Machine-learning estimates for real and hypothetical materials (not calculations):

compound  space group  system  functional  remark  valence band maximum below the vacuum level [eV]
Sn2O3  P21/c  (001) surface, from the bulk band edges  ML-r2SCAN meta-GGA  -  5.66
SrGeF₆ (strontium hexafluorogermanate)  R-3m  (11-20) face, from the bulk band edges  ML-r2SCAN meta-GGA  -  9.85
C₁₂H₁₆N₂O₄S  C2  (31-1) face, from the bulk band edges  ML-r2SCAN+rVV10  -  6.02
CuInS₂ (copper indium sulfide)  P6₃/mmc  (10-10) face, from the bulk band edges  ML-r2SCAN meta-GGA  -  5.33
Na2HfGeO5  P4/nmm  (001) surface, from the bulk band edges  ML-r2SCAN meta-GGA  -  3.97
NaInO2  R-3m  (10-11) surface, from the bulk band edges  ML-HSE06 hybrid DFT  -  5.94
PtCoLiO₄  Imma  (101) face, from the bulk band edges  ML-HSE06 hybrid DFT  -  5.46
Al₄Y₂Ba₆O₁₅  C2  (131) face, from the bulk band edges  ML-HSE06 hybrid DFT  -  6.03
Ni₂CuAlRb₂O₇  R-3  (10-11) face, from the bulk band edges  ML-r2SCAN+U  -  4.30
Co₂Na₇KO₆  C2/m  (20-1) face, from the bulk band edges  ML-HSE06 hybrid DFT  -  3.07
C₁₂H₁₁N₃O  P2₁  (100) face, from the bulk band edges  ML-HSE06 hybrid DFT  -  5.65
RhMg₂NaH₈  P-3m1  (0001) face, from the bulk band edges  ML-r2SCAN meta-GGA  -  4.64
CaSr₃Ge₂  Ibam  (031) face, from the bulk band edges  ML-r2SCAN meta-GGA  -  2.67
SbPS₃  Pnma  (001) face, from the bulk band edges  ML-r2SCAN+rVV10  -  5.69
Er₂SrS₄  Pnma  (010) face, from the bulk band edges  ML-HSE06 hybrid DFT  4f levels left out  5.86
BaZrO₃ (BZO)  C222₁  (010) face, from the bulk band edges  ML-HSE06 hybrid DFT  -  5.31
NaF (sodium fluoride)  P6₃/mmc  (0001) face, from the bulk band edges  ML-HSE06 hybrid DFT  -  8.85
K2NaTiF6  Immm  (001) surface, from the bulk band edges  ML-r2SCAN+U  -  2.77
S₂Po  R3m  (11-20) face, from the bulk band edges  ML-HSE06 hybrid DFT  -  5.68
Ba₃MgNb₂O₉ (barium magnesium niobate)  P1  (01-3) face, from the bulk band edges  ML-r2SCAN meta-GGA  -  6.09
Cu₂La₂O₅  Pnma  (001) face, from the bulk band edges  ML-r2SCAN meta-GGA  -  4.28
MnNbO4  C2/m  (110) surface, from the bulk band edges  ML-r2SCAN meta-GGA  -  5.98
Ag₂MgY₂Se₄S  Cmcm  (110) face, from the bulk band edges  ML-HSE06 hybrid DFT  -  5.81
SnAgNaTe₂  P4/nmm  (001) face, from the bulk band edges  ML-HSE06 hybrid DFT  -  3.93
CrDy₃S₆  Pnnm  (100) face, from the bulk band edges  ML-r2SCAN meta-GGA  4f levels left out  5.83
Cs₂SiF₆ (caesium hexafluorosilicate)  Fm-3m  (110) face, from the bulk band edges  ML-HSE06 hybrid DFT  -  9.78
NbCoBa₂O₆  Fm-3m  (100) face, from the bulk band edges  ML-r2SCAN meta-GGA  -  4.26
SiSn₂N₄  Cm  (121) face, from the bulk band edges  ML-HSE06 hybrid DFT  -  6.46
FeCa₂O₃Br  P4/nmm  (001) face, from the bulk band edges  ML-r2SCAN+U  -  6.85
Mg6ZrS8  Fm-3m  (110) surface, from the bulk band edges  ML-r2SCAN+rVV10  -  5.93
Eu(SH)Br  P63mc  (0001) surface, from the bulk band edges  ML-r2SCAN+rVV10  -  4.04
In2SiS3  Cc  (010) surface, from the bulk band edges  ML-r2SCAN meta-GGA  -  5.01